Approximate values from a learned model for possibly hypothetical materials (not calculations)

the tetragonal GaAg$_2$LaGe(100) surface (space group P4/nmm) was studied in ML-DFT (r2SCAN), where its surface formation energy equals 1.08 J/m².
hexagonal W$_3$Ta$_3$Li$_2$Na$_2$S$_{12}$ (space group P$\bar{6}$2m) was studied in ML-DFT (r2SCAN), where its rigidity modulus equals 35.2 GPa.
ζ-Fe2N-type ditungsten carbide (101) on anosovite-type tantalum(V) nitride (001), lattice match 2 was studied in ML-r²SCAN+rVV10 (remark: this method failed a lab check), where its interfacial work of separation equals 3.72 J/m².
a tetragonal InGaP$_2$(100) [zincblende (110)]/cubic zinc sulfide (110) junction was studied in ML-r²SCAN+rVV10 with HSE06 band edges, where its band offset VBM(InGaP$_2$) − VBM(ZnS) equals 1.14 eV.
Within ML-DFT (r2SCAN), the orthorhombic Zr$_3$MgO(110) surface (space group Cmcm) is found to have a work function φ of 3.54 eV.
β-Al1.5In0.25Ga0.25O3/β-Al0.75In0.5Ga0.75O3 on β-Al1.5Ga0.5O3(−201) was studied in an ML model of a dielectric-dependent hybrid with spin–orbit coupling (remark: this method failed a lab check), where its band offset CBM(β-Al$_{0.75}$In$_{0.5}$Ga$_{0.75}$O$_3$) − CBM(β-Al$_{1.5}$In$_{0.25}$Ga$_{0.25}$O$_3$) equals -0.91 eV.
Within ML-DFT (r2SCAN), Dy2CH2 (space group P-3m1) is found to have a rigidity modulus of 75 GPa.
Si0.8W0.2O1.95N0.17 glass was studied in ML-r²SCAN+rVV10 (remark: a learned potential made the glass), where its elastic modulus equals 65 GPa.
the zirconia/largely disordered ScPb interface was studied in ML-DFT (r2SCAN) (remark: a learned potential made the glass; this method failed a lab check), where its effective work function equals 3.51 eV.
the monoclinic LiGeI$_2$(100) surface (space group P2/m) was studied in ML-r²SCAN+rVV10, where its E$_{vac}$ − E$_{VBM}$ equals 5.42 eV.
Within ML-r²SCAN with HSE06 band edges, N on As's site in GaAl3As4 (space group P-43m) (remark: further charges may be stable) is found to have a trap level E$_t$ − E$_v$ (+1/0) of 0.01 eV.
The Sn$_{In}$ defect in tetragonal In$_3$CuP$_2$Te$_2$ (space group P$\bar{4}$m2) (in the growth that favours it most) was studied in ML-r²SCAN+rVV10 with HSE06 band edges (remark: further charges may be stable), where its ΔH$_f$ (E$_F$ = E$_{VBM}$ + E$_g$/2) equals 0.49 eV.
Within ML-r²SCAN+rVV10 with HSE06 band edges, the V$_{Ge}$ defect in rhombohedral Sc$_2$GeTe$_4$ (space group R$\bar{3}$m) (remark: further charges may be stable) is found to have a trap level E$_t$ − E$_v$ (0/−1) of 0.03 eV.
Within ML-hybrid DFT (HSE06), monoclinic Ag$_2$MgLa$_2$SrSe$_6$ (space group C2) is found to have an ε$_{inf}$ of 6.77.
the junction between In$_{0.4375}$Al$_{0.5625}$As$_{0.375}$Sb$_{0.625}$ and In$_{0.125}$Al$_{0.1875}$Ga$_{0.6875}$Sb on In$_{0.5625}$Al$_{0.4375}$Sb(001) was studied in ML-HSE06 with spin–orbit coupling (remark: this method failed a lab check), where its band offset CBM(In$_{0.125}$Al$_{0.1875}$Ga$_{0.6875}$Sb) − CBM(In$_{0.4375}$Al$_{0.5625}$As$_{0.375}$Sb$_{0.625}$) equals -0.07 eV.
Within ML-DFT (r2SCAN), the tetragonal In$_4$Ca$_9$(001) surface (space group I4/m) is found to have a work function φ of 3.07 eV.
monoclinic ordered MgSn$_{0.5}$Ge$_{0.5}$P$_2$ (space group Pc) was studied in ML-r²SCAN+rVV10 (remark: without LO-TO splitting), where its highest phonon wavenumber at q = 0 (without LO–TO splitting) equals 391 cm^-1.
Within ML-DFT (r2SCAN), monoclinic VNb$_4$S$_4$ (space group C2/m) is found to have a predicted electronic band gap of 0.00 eV.
Within ML-DFT (r2SCAN), monoclinic Si$_5$Se$_6$ (space group C2/m) is found to have a predicted electronic band gap of 0.37 eV.
the trigonal In$_2$Rh$_3$La(11$\bar{2}$1) surface (space group P$\bar{3}$m1) was studied in ML-DFT (r2SCAN), where its surface formation energy equals 1.16 J/m².
Ca2Co3O8 (space group P-1) was studied in ML-r²SCAN+U and HSE06, where its static ε$_r$ equals 11.4.
a palmierite-type Ba$_3$P$_2$O$_8$(0001)/cubic gallium phosphide (100) junction was studied in ML-r²SCAN+rVV10 with HSE06 band edges, where its band offset VBM(Ba$_3$P$_2$O$_8$) − VBM(GaP) equals -2.90 eV.
Within ML-DFT (r2SCAN), orthorhombic Al$_3$FeV$_{12}$ (space group Pmmm) is found to have a plasma energy of 2.30 eV.
the orthorhombic CuLi$_2$Se$_2$(112) surface (space group Immm) (from the bulk band edges) was studied in ML-hybrid DFT (HSE06), where its E$_{vac}$ − E$_{VBM}$ equals 5.66 eV.